{"formula": "melt-quenched amorphous 54SiO2-23.4Al2O3-19.7K2O-2.9Li2O (mol%)", "xc": "ML-r2SCAN+rVV10", "remark": "a learned potential made the glass", "Young's modulus E [GPa]": 51.2}
{"formula": "La4Y8GaNi2S8", "sg": "Cmcm", "xc": "ML-DFT (r2SCAN)", "ρ(300 K) [μΩ cm]": 87}
{"formula": "PbSnO3/SrZrO3 on LaInO3(001)", "xc": "an ML model of a dielectric-dependent hybrid+SOC", "remark": "this method failed a lab check", "ΔEc (second layer relative to the first layer) [eV]": 2.00}
{"formula": "Pd", "sg": "Im-3m", "case": "dilute Mn solute", "xc": "ML-DFT (r2SCAN)", "solution energy relative to the elemental solute [eV]": -1.66}
{"formula": "amorphous SiO2/HfO2 with an oxide layer of 50% Eu and 50% Nb", "xc": "ML-DFT (r2SCAN)", "remark": "a learned potential made the glass; this method failed a lab check; the HfO2 is largely crystalline", "ΔVth [V]": -0.236}
{"formula": "Al2 Ga1 Li1 N4 Sr1", "sg": "P4_2/m", "xc": "ML-r2SCAN+rVV10", "hole effective mass mh* [m_e]": 1.38}
{"formula": "KTaxSb1−xO3 (x = 0.25)/NaSbO3 heterojunction on KTa0.25Sb0.75O3(001)", "xc": "an ML model of a dielectric-dependent hybrid+SOC", "remark": "this method failed a lab check", "ΔEv (first layer relative to the second layer) [eV]": 0.15}
{"formula": "Al5 Ca1 Ga2", "sg": "Immm", "xc": "ML-DFT (r2SCAN)", "estimated band gap Eg [eV]": 0.00}
{"formula": "melt-quenched amorphous 56.2Bi2O3-22.3Al2O3-21.4HfO2 (mol%)", "xc": "ML-r2SCAN with HSE06's shift", "remark": "a learned potential made the glass; this method failed a lab check", "estimated E_Tauc [eV]": 3.38}
{"formula": "Ge18 Hf16 Ir7 Pt21 Si6", "sg": "Im-3m", "xc": "ML-DFT (PBEsol)", "estimated band gap Eg [eV]": 0.00}
{"formula": "Ga4 Ir14 La5 W7", "sg": "Immm", "xc": "ML-DFT (r2SCAN)", "estimated band gap Eg [eV]": 0.00}
{"formula": "Ce1 La1 Rb2 Se4", "sg": "P2/m", "xc": "ML-r2SCAN+rVV10", "hole effective mass mh* [m_e]": 35}
{"formula": "Ba1 K1 Sb1", "sg": "F-43m", "case": "vacancy on the Ba sublattice (VBa)", "xc": "ML-r2SCAN+rVV10 with HSE06 band edges", "remark": "further charges may be stable", "(+1/0) charge transition level above the VBM [eV]": 0.32}
{"formula": "(1 0 0) Al2 Fe1 Ni3 Zr2 surface", "sg": "Pm", "xc": "an ML model of the study of adsorption in HSE06 (starting from r2SCAN's structures)", "hybrid-DFT (HSE06) adsorption energy for *S [eV]": -2.97}
{"formula": "(1 0 0) Ba2 O6 Sc1 V1 surface", "sg": "Fm-3m", "case": "from the bulk band edges", "xc": "ML-DFT (r2SCAN)", "ionisation energy [eV]": 4.40}
{"formula": "monoclinic La2SiO5(010)/orthorhombic OsP2(001) interface", "xc": "ML-r2SCAN+rVV10", "remark": "this method failed a lab check", "separation work [J/m²]": 1.07}
{"formula": "C14 Cu1 Hg2 Se10 Y21", "sg": "Immm", "xc": "ML-DFT (r2SCAN)", "formation energy [eV atom⁻¹]": -1.20}
{"formula": "Ir3Cd electrode on a-Al2O3", "xc": "ML-DFT (r2SCAN)", "remark": "a learned potential made the glass", "unrelaxed W_sep [J/m²]": 1.05}
{"formula": "two-layer Nb5P2Se4 slab", "xc": "ML-r2SCAN+rVV10", "remark": "this method failed a lab check", "interfacial work of separation [J/m²]": 0.399}
{"formula": "a-SiO2/(Gd,U)Ox/a-HfO2 (Gd:U = 75:25 in the interlayer)", "xc": "ML-DFT (r2SCAN)", "remark": "a learned potential made the glass; this method failed a lab check; the HfO2 is largely crystalline", "ΔVth [V]": -0.306}
{"formula": "Ga2 Pd8 Sc1", "sg": "C2/m", "xc": "ML-DFT (r2SCAN)", "intraband plasma frequency [eV]": 3.98}
{"formula": "Nb4O5N3", "sg": "Pm", "xc": "ML-DFT (r2SCAN)", "bulk elastic modulus [GPa]": 215}
{"formula": "Co1 Ni3", "sg": "Pmmm", "xc": "ML-DFT (r2SCAN)", "formation energy [eV atom⁻¹]": 0.01}
{"formula": "melt-quenched amorphous As60Sn11Te29", "xc": "ML-r2SCAN+rVV10", "remark": "a learned potential made the glass", "Young's modulus E [GPa]": 26.4}